Surrogate-model predictions

estimated r²SCAN+rVV10 run on AgMg(110)–ZrSi2(001) interface (remark: this method has passed no lab check, and failed one on pairs that react) finished: work of separation = 1.85 J/m²
estimated r²SCAN+rVV10 run on Fm-3m Cu(110) on Fm-3m PbF2(110) (remark: this method failed a lab check: work of separation) finished: work of separation = 0.7 J/m²
estimated r²SCAN+rVV10 run on cubic LaSn3(100)/cubic Li(100) stack finished: work of separation = 1.92 J/m²
estimated r²SCAN+rVV10 run on hexagonal V2AlC(0001)/orthorhombic Ge2ON2(010) stack (remark: this method failed a lab check: work of separation) finished: work of separation = 3.82 J/m²
estimated r²SCAN+rVV10 run on hexagonal Tc(0001)/tetragonal TiSb2(110) stack finished: work of separation = 3.01 J/m²
estimated r²SCAN+rVV10 run on P63/mmc Ru(10-11) on P63/mmc La(0001) finished: work of separation = 3.98 J/m²
estimated r²SCAN+rVV10 run on cubic BaSnO3(110)/tetragonal MgSiAs2(101) stack finished: work of separation = 1.48 J/m²
estimated r²SCAN+rVV10 run on rhombohedral PtCoO2(01-12)/rhombohedral Ti5Al2C3(0001) stack finished: work of separation = 5.1 J/m²
estimated r²SCAN+rVV10 run on P63/mmc InGaO3(0001) on Fd-3m ZnGa2O4(111) finished: work of separation = 2.12 J/m²
estimated r²SCAN+rVV10 run on hexagonal Ni3N(10-11)/orthorhombic Li2PdO2(001) stack (remark: this method failed a lab check: work of separation) finished: work of separation = 1.59 J/m²
estimated r²SCAN+rVV10 run on AgMg(110)–LaAlO3(10−10) interface (remark: this method failed a lab check: a work of adhesion's change between two substrates) finished: work of separation = 0.94 J/m²
estimated r²SCAN+rVV10 run on tetragonal TiAl(110)/orthorhombic V3B4(112) stack finished: work of separation = 3.84 J/m²
estimated r²SCAN+rVV10 run on hexagonal Nb3Se4(11-20)/tetragonal Sr4As2O(001) stack (remark: this method failed a lab check: work of separation) finished: work of separation = 0.65 J/m²
estimated r²SCAN+rVV10 run on cubic CoSi2(111)/tetragonal Bi2O2Se(101) stack (remark: this method failed a lab check: work of separation) finished: work of separation = 1.32 J/m²
estimated r²SCAN+rVV10 run on hexagonal TaSi2(0001)/cubic Cu(111) stack finished: work of separation = 3.59 J/m²
estimated r²SCAN+rVV10 run on Cu3Au(111)–TiSi(110) interface (remark: this method has passed no lab check, and failed one on pairs that react) finished: work of separation = 2.84 J/m²
estimated r²SCAN+rVV10 run on Be(0001) on RuO2(101) (rutile structure) (remark: this method has passed no lab check, and failed one on pairs that react) finished: work of separation = 4.07 J/m²
estimated r²SCAN+rVV10 run on Im-3m Fe(110) on P-6m2 MoP(0001) finished: work of separation = 5.15 J/m²
estimated r²SCAN+rVV10 run on tetragonal SnO2(100)/cubic RuTe2(110) stack finished: work of separation = 0.82 J/m²
estimated r²SCAN+rVV10 run on P63/mmc Ti3SiC2(0001) on F-43m InP(111)B (remark: this method failed a lab check: work of separation) finished: work of separation = 3.72 J/m²
estimated r²SCAN+rVV10 run on cubic Nb3Te(111)/cubic TiW(111) [bcc (111)] stack finished: work of separation = 4.94 J/m²
estimated r²SCAN+rVV10 run on orthorhombic Ag3Sn(100)/rhombohedral InF3(0001) stack (remark: this method failed a lab check: work of separation) finished: work of separation = 0.52 J/m²
estimated r²SCAN+rVV10 run on tetragonal NbPd3(112)/orthorhombic YScO3(110) stack (remark: this method failed a lab check: work of separation) finished: work of separation = 1.89 J/m²
estimated r²SCAN+rVV10 run on cubic PtAl(110)/tetragonal Fe2B(101) stack finished: work of separation = 3.7 J/m²
estimated r²SCAN+rVV10 run on I4/mmm Bi2O2Se(101) on P-3m1 BaMg2P2(0001) finished: work of separation = 0.99 J/m²
estimated r²SCAN+rVV10 run on 4H SiC(0001)A/cubic Cu2O(111) stack finished: work of separation = 2.83 J/m²
estimated r²SCAN+rVV10 run on orthorhombic MoGe2(001)/monoclinic ZrO2(11-1) stack (remark: this method failed a lab check: work of separation) finished: work of separation = 1.55 J/m²
estimated r²SCAN+rVV10 run on cubic NbO(100)/cubic RuAl(100) stack finished: work of separation = 7.09 J/m²
estimated r²SCAN+rVV10 run on hexagonal HfB2(0001)/cubic HfIr3(110) stack finished: work of separation = 6.6 J/m²
estimated r²SCAN+rVV10 run on Mg(0001)–Ga-ended Ti2GaC(0001) interface (remark: this method has passed no lab check, and failed one on pairs that react) finished: work of separation = 1.8 J/m²
estimated r²SCAN+rVV10 run on Mo(110) on YTaO4(−111) (M′-fergusonite structure) (remark: this method failed a lab check: a work of adhesion's change between two substrates) finished: work of separation = 1.68 J/m²
estimated r²SCAN+rVV10 run on P42/mnm CoGa3(111) on F-43m CuI(111)B (remark: this method failed a lab check: work of separation) finished: work of separation = 0.69 J/m²